Machine-learning estimates, not calculations

Task: estimate the estimated r2SCAN+rVV10 result for rock-salt LaBi (100) grown on monoclinic CuNbO3 (110) (remark: this method failed a lab check: work of separation).
Answer: interface separation energy 1.23 J/m²

Q: What does estimated r2SCAN+rVV10 give for P6/mmm MgB2(10-11) on R-3m RbHoO2(0001) (remark: this method failed a lab check: work of separation)?
A: The interface separation energy is 0.35 J/m².

Q: What does estimated r2SCAN+rVV10 give for marcasite-type CuSe2 (001) grown on trigonal Li2CeP2 (10-11) (remark: this method failed a lab check: work of separation)?
A: The interface separation energy is 1.17 J/m².

Q: What does estimated r2SCAN+rVV10 give for Pa-3 PtAs2(100) on Fm-3m GeTe(100)?
A: The interface separation energy is 1.43 J/m².

Task: estimate the estimated r2SCAN+rVV10 result for CsCl-type LiTl (111) grown on orthorhombic ScGe (111).
Answer: interface separation energy 1.29 J/m²

Q: What does estimated r2SCAN+rVV10 give for bcc W (110) grown on hcp Lu (10-11)?
A: The interface separation energy is 4.02 J/m².

Q: What does estimated r2SCAN+rVV10 give for Ni (111)/Al-terminated LiAlO2 (101) (remark: this method failed a lab check: a work of adhesion's change between two substrates)?
A: The work of interfacial separation per unit area is 1.58 J/m².

Task: estimate the estimated r2SCAN+rVV10 result for P63/mmc Tc(10-11) on P42/mnm CrO2(110).
Answer: interface separation energy 3.05 J/m²

Task: estimate the estimated r2SCAN+rVV10 result for orthorhombic Zr3AlN (010) grown on bcc Ta (110).
Answer: interface separation energy 4.28 J/m²

Q: What does estimated r2SCAN+rVV10 give for 4H SiC (10-10) grown on orthorhombic AgCu2PS4 (110)?
A: The interface separation energy is 1.85 J/m².

Q: What does estimated r2SCAN+rVV10 give for cubic LaRh2 (100) grown on tetragonal SmSF (001) (remark: this method failed a lab check: work of separation)?
A: The interface separation energy is 1.87 J/m².

Task: estimate the estimated r2SCAN+rVV10 result for cubic YMg (110) grown on orthorhombic SiSe2 (110) (remark: this method failed a lab check: work of separation).
Answer: interface separation energy 1.78 J/m²

Task: estimate the estimated r2SCAN+rVV10 result for TaN (10-11) (P-62m) grown on TiSi2 (021) (Cmcm).
Answer: interface separation energy 2.6 J/m²

Task: estimate the estimated r2SCAN+rVV10 result for tetragonal CuAl2 (110) grown on rhombohedral ZnGeO3 (0001) (remark: this method failed a lab check: work of separation).
Answer: interface separation energy 1.47 J/m²

Q: What does estimated r2SCAN+rVV10 give for cubic MgAg (110) grown on monoclinic SrGa4O7 (001) (remark: this method failed a lab check: work of separation)?
A: The interface separation energy is 1.71 J/m².

Q: What does estimated r2SCAN+rVV10 give for Ce (111)/VB (101) (remark: this method has passed no lab check, and failed one on pairs that react)?
A: The work of interfacial separation per unit area is 3.43 J/m².